Estimates, from a fitted model

# ML-estimated formation enthalpy [eV/atom]; ML-estimated Hill shear modulus [gigapascals]
O8 S3 is -1.2 6.8
Ag5 Y1 is -0.18 32
Eu2 Sn1 is -0.77 21
As4 Ge3 is -0.07 30
H6 Li9 N7 Na1 V1 is -0.65 26
W1 Zr1 is -0.05 59
Cl3 Co1 is -0.9 14
Br3 O19 Re2 Sm9 is -3.1 49
Ru5Y (space group F-43m) is -0.05 80
Co1 Ga1 O3 is -1.8 100
GeI3 is -0.32 5.2
Au3 Lu1 is -0.65 37
CoGe0.95Ag0.05 is -0.20 90
Bi1 Cl1 Se1 is -0.67 13
Ca1 S2 is -1.6 32
Na3Ba(TmS2)5 is -2.2 30
Al1 O3 Rb3 (space group C2/m, no. 12) is -2.3 16
Sc2 Y1 is -0.13 28
TlAs is 0.00 20
Sn0.9Te0.1Br4 is -0.71 4.7
Ba1 Pd2 Se5 is -0.77 17
Os1 Zn1 (space group Fm-3m, no. 225) is 0.04 100
In1 Pd2 (space group Fd-3m, no. 227) is -0.58 39
Li3 N6 O13 P4 Re3 is -1.6 28
Br6 Pt1 Rb2 is -1.2 7.0
Pb1.92Ba0.08TiSbO6.5 is -2.0 54
Y5Rh3O12 is -2.8 70
Cl1 Li1 O3 is -0.78 16
Nb1 O2 Pb1 is -2.0 39
Ba4 Fe6 O16 Sr3 is -2.5 57
SrY2CuO5 is -3.1 67
Ni3 S1 is -0.30 56